At the ML-HSE06 with spin–orbit coupling level, the GaP0.1875As0.8125/Ga0.6875In0.3125P heterojunction, coherently strained to (001)-oriented InP (remark: this method failed a lab check) shows a VBM of GaAs0.8125P0.1875 relative to In0.3125Ga0.6875P of 0.3 eV.

At the ML-DFT-HSE06 level, Be2SSe (I41/amd) shows an estimated band gap Eg of 3.1 eV.

According to ML-DFT-PBEsol, Pt12Cu8Be (C2/m) has an estimated band gap Eg of 0.0 eV.

At the ML-HSE06 with spin–orbit coupling level, the Ga0.75Al0.25As/Sn0.125Si0.875 heterojunction, coherently strained to (001)-oriented Si0.25Ge0.75 (remark: this method failed a lab check) shows a VBM of Al0.25Ga0.75As relative to Si0.875Sn0.125 of -0.2 eV.

According to ML-DFT-r2SCAN, the InGaP2(001)–Ag3Sb interface has an energy per unit interface area of 0.5 J/m2.

According to ML-r2SCAN+rVV10, La11Be6C2N8 (I4/mcm) has a G of 62 GPa.

At the ML-HSE06 with spin–orbit coupling level, the GaAs/Ge0.125Si0.875 heterojunction, coherently strained to (110)-oriented GaAs (remark: this method failed a lab check) shows a VBM of GaAs relative to Si0.875Ge0.125 of 0.0 eV.

According to ML-DFT-r2SCAN, W3Re on amorphous HfO2 (remark: a learned potential made the glass) has a W_sep (unrelaxed) of 3.0 J/m2.